P-4m2 Si3Ge(112) [diamond structure (110)] on Cmcm BaZnOS(010) | ML-r²SCAN+rVV10 with HSE06 band edges | barrier height for holes going from Si3Ge to BaZnOS: 2.28 eV
orthorhombic CaNb2O4(010)/half-Heusler TaRuSb(110) interface | ML-r²SCAN+rVV10 with HSE06 band edges | barrier height for holes going from CaNb2O4 to TaRuSb: 0.49 eV
R-3m LiCoO2(10-14) on P2/c InTaO4(110) | ML-r²SCAN+rVV10 with HSE06 band edges | barrier height for holes going from LiCoO2 to InTaO4: 1.29 eV
P21/c Ca3WO6(001) on Fd-3m C(110) | ML-r²SCAN+rVV10 with HSE06 band edges | barrier height for holes going from Ca3WO6 to C: -1.77 eV
trigonal Te(10-10)/monoclinic V2O5(001) interface | ML-r²SCAN+rVV10 with HSE06 band edges | barrier height for holes going from Te to V2O5: 2.58 eV
P-43m Cu3VSe4(100) on P4mm PbTiO3(210) | ML-r²SCAN+rVV10 with HSE06 band edges | barrier height for holes going from Cu3VSe4 to PbTiO3: 0.41 eV
tetragonal Cs2HgO2(001)/cubic CdTe(110) interface | ML-r²SCAN+rVV10 with HSE06 band edges | barrier height for holes going from Cs2HgO2 to CdTe: 0.94 eV
tetragonal BaS3(001)/zircon-type HfSiO4(100) interface | ML-r²SCAN+rVV10 with HSE06 band edges | barrier height for holes going from BaS3 to HfSiO4: 2.59 eV
P63/mmc MoSe2(0001) on P4/nmm NdSF(001) | ML-r²SCAN+rVV10 with HSE06 band edges (remark: 4f levels left out) | barrier height for holes going from MoSe2 to NdSF: 1.55 eV
hexagonal perovskite Ba5Ta4O15(0001)/tetragonal PrOI(001) interface | ML-r²SCAN+rVV10 with HSE06 band edges (remark: 4f levels left out) | barrier height for holes going from Ba5Ta4O15 to PrOI: 0.88 eV
rock-salt KF(100)/tetragonal ZnSnAs2(110) interface | ML-r²SCAN+rVV10 with HSE06 band edges | barrier height for holes going from KF to ZnSnAs2: -4.30 eV
rhombohedral RbLaS2(10-14)/orthorhombic GeS(100) interface | ML-r²SCAN+rVV10 with HSE06 band edges | barrier height for holes going from RbLaS2 to GeS: -1.16 eV
Fm-3m NaBr(100) on P-3m1 SrMg2N2(10-11) | ML-r²SCAN+rVV10 with HSE06 band edges | barrier height for holes going from NaBr to SrMg2N2: -3.14 eV
cubic Cs2TeCl6(100)/tetragonal AgTcO4(001) interface | ML-r²SCAN+rVV10 with HSE06 band edges | barrier height for holes going from Cs2TeCl6 to AgTcO4: 0.91 eV
tetragonal BiOI(001)/cubic CaS(100) interface | ML-r²SCAN+rVV10 with HSE06 band edges | barrier height for holes going from BiOI to CaS: -1.45 eV
rhombohedral RbNdS2(0001)/trigonal SrMg2N2(0001) interface | ML-r²SCAN+rVV10 with HSE06 band edges (remark: 4f levels left out) | barrier height for holes going from RbNdS2 to SrMg2N2: 0.99 eV
monoclinic Cu2SiSe3(010)/trigonal ZrS2(0001) interface | ML-r²SCAN+rVV10 with HSE06 band edges | barrier height for holes going from Cu2SiSe3 to ZrS2: 0.90 eV
tetragonal TeO2(110)/trigonal Er2O2Se(0001) interface | ML-r²SCAN+rVV10 with HSE06 band edges (remark: 4f levels left out) | barrier height for holes going from TeO2 to Er2O2Se: -1.84 eV
zinc-blende AlSb(110)/tetragonal SnF4(001) interface, fit 2 | ML-r²SCAN+rVV10 with HSE06 band edges | barrier height for holes going from AlSb to SnF4: 5.13 eV
tetragonal CuAlSe2(110)/M'-GdTaO4(001) interface | ML-r²SCAN+rVV10 with HSE06 band edges (remark: 4f levels left out) | barrier height for holes going from CuAlSe2 to GdTaO4: 3.34 eV
orthorhombic OsP2(001)/hexagonal MoS2(0001) interface | ML-r²SCAN+rVV10 with HSE06 band edges | barrier height for holes going from OsP2 to MoS2: 0.15 eV
hexagonal BeO(10-10)/cubic La2O3(110) interface | ML-r²SCAN+rVV10 with HSE06 band edges | barrier height for holes going from BeO to La2O3: -1.33 eV
tetragonal Ba2HfS4(110)/M'-GdTaO4(001) interface, fit 2 | ML-r²SCAN+rVV10 with HSE06 band edges (remark: 4f levels left out) | barrier height for holes going from Ba2HfS4 to GdTaO4: 2.34 eV
P2/c ScTaO4(110) on C2/m MgMoO4(010) | ML-r²SCAN+rVV10 with HSE06 band edges | barrier height for holes going from ScTaO4 to MgMoO4: 0.13 eV
trigonal SrMg2N2(10-11)/tetragonal Ca3BN3(110) interface | ML-r²SCAN+rVV10 with HSE06 band edges | barrier height for holes going from SrMg2N2 to Ca3BN3: -0.55 eV
cubic ZnSe2(100)/orthorhombic FeSe2(001) interface | ML-r²SCAN+rVV10 with HSE06 band edges | barrier height for holes going from ZnSe2 to FeSe2: 0.21 eV
cubic RbBr(100)/Ba2Ta2O7(010) [Cmc2_1] interface | ML-r²SCAN+rVV10 with HSE06 band edges | barrier height for holes going from RbBr to Ba2Ta2O7: 0.56 eV
orthorhombic Sb2Se3(100)/monoclinic Ga2O3(100) interface | ML-r²SCAN+rVV10 with HSE06 band edges | barrier height for holes going from Sb2Se3 to Ga2O3: 2.31 eV
Pm-3m TlBr(100) on P21/c TaON(111) | ML-r²SCAN+rVV10 with HSE06 band edges | barrier height for holes going from TlBr to TaON: 1.66 eV
Fm-3m Mg2Ge(111) on Pca21 Bi2MoO6(110) | ML-r²SCAN+rVV10 with HSE06 band edges | barrier height for holes going from Mg2Ge to Bi2MoO6: 3.05 eV
Fm-3m PbSe(100) on P42/mnm SnO2(101), fit 2 | ML-r²SCAN+rVV10 with HSE06 band edges | barrier height for holes going from PbSe to SnO2: 3.01 eV
R-3c AlF3(11-20) on I-42d CuGaS2(103), fit 2 | ML-r²SCAN+rVV10 with HSE06 band edges | barrier height for holes going from AlF3 to CuGaS2: -6.55 eV